formula; symmetry; method; CIELAB lightness
Ta2Pt8Ca; C2/m; ML-r²SCAN; 79.0
Y3RuLa2; Cmmm; ML-r²SCAN; 78.5
Ac18Tl5Te12Rh3S6; Imm2; ML-r2SCAN+rVV10; 60.4
In6Zn9Al3Mg2Th4; F-43m; ML-r²SCAN; 85.9
SrLa3O2; Immm; ML-r²SCAN; 78.9
Bi4ThGd4O15; P21/c; ML-r²SCAN; 47.7
NaNiSb; P63mc; ML-r²SCAN; 69.3
Y4Ge2PdN; Pnna; ML-r²SCAN; 71.5
Au6Mg9Hf3Y; Cm; ML-r²SCAN; 81.0
ZrZn2; Imma; ML-r²SCAN; 74.1
Pt5Ni5In4La5Sr5; C2/m; ML-r²SCAN; 76.6
CuCo2Ge3; C2/m; ML-r²SCAN; 75.1